Values estimated by a neural network for possibly hypothetical materials:

Compound  Symmetry  Case  Functional  Remark  Acceptor ionization energy (-/0) [eV]
SrYF5  No. 15  Cr dopant on an Y site  ML-DD-RSH-CAM  further charges may be stable  7.45
Ba2LaAg5S6  No. 12  Mn dopant on a La site  ML-DFT-HSE06  further charges may be stable  0.14
La3CuSnSe7  P63  Bi on Sn's site  ML-r2SCAN+rVV10 with HSE06 band edges  further charges may be stable  0.54
GeP2  Pbam  N on P's site  ML-r2SCAN+rVV10 with HSE06 band edges  further charges may be stable  1.68
BaCa(CO3)2  Pmc21  Br on O's site  ML-r2SCAN with HSE06 band edges  further charges may be stable  3.67
CsErMgTe3  No. 63  antisite Mg on the Er sublattice  ML-DD-RSH-CAM  further charges may be stable; 4f levels left out  0.52
LiInTi3O8  No. 156  Li monovacancy  ML-DD-RSH-CAM  further charges may be stable  1.75
Mg2RuO4  No. 12  O interstitial  ML-r2SCAN with HSE06 band edges  further charges may be stable  1.46
Cu3VTe4  No. 215  F dopant on a Te site  ML-r2SCAN+rVV10 with HSE06 band edges  further charges may be stable  0.76
In2Se3  No. 9  Mg dopant on an In site  ML-r2SCAN with HSE06 band edges  further charges may be stable  0.28
BaB2Se4  Cc  N on Se's site  ML-r2SCAN+rVV10 with HSE06 band edges  further charges may be stable  0.85
SnS2  No. 14  Ni dopant on a Sn site  ML-DFT-HSE06  further charges may be stable  1.00
MgHg2BeTe4  No. 82  Cu dopant on a Be site  ML-DFT-HSE06  further charges may be stable  0.28
K3Al2As3  No. 11  Sn dopant on an As site  ML-DFT-HSE06  further charges may be stable  0.73
AlCoTe  No. 4  Te monovacancy  ML-DFT-HSE06  further charges may be stable  0.55
GeP  No. 36  P monovacancy  ML-DD-RSH-CAM  further charges may be stable  0.45
K2AgSb  No. 63  W dopant on a Sb site  ML-DFT-HSE06  further charges may be stable  1.45
Cd4Te3O  No. 25  Li dopant on a Cd site  ML-DFT-HSE06  further charges may be stable  0.11
CdMoTeO6  No. 113  interstitial H  ML-r2SCAN+rVV10 with HSE06 band edges  further charges may be stable  3.75
FeAs4  C2221  C on As's site  ML-DFT-HSE06  further charges may be stable  0.74
Ca2Si  No. 62  B dopant on a Si site  ML-r2SCAN with HSE06 band edges  further charges may be stable  0.42
Mg2SnSiAs4  I-4  Cr on Sn's site  ML-r2SCAN+rVV10 with HSE06 band edges  further charges may be stable  1.05
Si7Se12S2  I-4  Si vacancy  ML-DFT-HSE06  further charges may be stable  1.92
Sr3MoN4  No. 61  Sr monovacancy  ML-DFT-HSE06  further charges may be stable  0.70